Machine-learning estimates, not calculations

Co, Hf(Co) diffusing via V(Co), hcp by estimated r2SCAN → migration barrier 1.02 eV
ZnTe (F-43m), migration of interstitial Si, zinc-blende, charge +2 by ML-r2SCAN → migration barrier 0.7 eV
ZnS (F-43m), N on S moving with a neighbouring V_S, q = -1, zinc-blende by surrogate HSE06 → migration barrier 2.8 eV
monoclinic ZrO2, Mo(i)^+3 by ML-estimated r2SCAN → activation energy for migration 2.51 eV
silicon, complex of Pd replacing a Si atom and a Zn_Si substitution by ML-estimated HSE06 (remark: shallow levels aren't counted) → ε(0/-1) − E_V 0.93 eV
InGaZnO4 (P2/m), single Zn vacancy as a nearest neighbour of the Si-on-Ga substitution, an ordered alloy by estimated HSE06 → binding energy with the Fermi level at the valence band's top -0.04 eV
monoclinic HfO2, Al on Hf's site next to interstitial Cu by estimated HSE06 (remark: shallow levels aren't counted) → ε(+1/0) − E_V 2.87 eV
α-quartz SiO2, one Mg atom in place of a host Si atom and the Na_i defect on neighbouring sites by ML-predicted HSE06 (remark: shallow levels aren't counted) → +2/+1 level, VBM-referenced 0.28 eV
wurtzite ZnO (P63mc), Li_Zn-Zn_i pair by surrogate HSE06 → charge-conserving binding energy for Li_Zn(-1) + Zn_i(+2) → Li_Zn–Zn_i(+1) 2.31 eV
Sc2O3 (Ia-3), interstitial As diffusion, bixbyite, charge +3 by ML-predicted r2SCAN → activation energy for migration 1.85 eV
zinc-blende Si0.5Ge0.5 (F-43m, #216), complex of Si-site N and vanadium in an interstitial position, ordered alloy by ML-predicted HSE (remark: shallow levels aren't counted) → (+1/0) defect level above the top of the valence band 0.48 eV
4H-SiC, silver atom occupying a carbon site paired with boron in place of one silicon atom by ML-estimated HSE06 → equilibrium binding energy at the valence band's top 2.63 eV
zircon, ZrSiO4, Ag_Si-Ca_Zr complex by surrogate HSE06 (remark: shallow levels aren't counted) → ε(-3/-4) referenced to the valence band edge 2.93 eV
β-Ga2O3, Mo-on-Ga substitution and one Se atom in place of a host O atom side by side by ML-estimated HSE06 (remark: shallow levels aren't counted) → transition level above valence band (+1/0) 3.08 eV
fluorite CaF2, Sn_Ca substitutional defect paired with the Zr-on-Ca substitution at nearest-neighbour distance by surrogate HSE06 → pair binding energy (Sn_Ca(-2) + Zr_Ca(0) → Sn_Ca–Zr_Ca(-2)) 1.1 eV
quartz-type GeO2, nearest-neighbor pair of a missing O atom and Sc replacing a Ge atom by surrogate HSE06 → binding energy (positive if they attract) (between neutral defects) 1.95 eV